bilayer Zr₅P₂S₄ | ML-r2SCAN+rVV10 (remark: this method failed a lab check) | ideal work of separation 0.374 J/m2